# Values estimated by a neural network for known or invented materials

ML-r2SCAN with hybrid band edges gives the a-Si0.7La0.3O1.85/In2AsP interface (remark: a learned potential made the glass; this method failed a lab check) a CBO (insulator − the semiconductor) of 4.12 eV. ML-r2SCAN and HSE06 predicts that SrCuF4 (space group Cmc21) has a static dielectric constant ε0 of 9.5.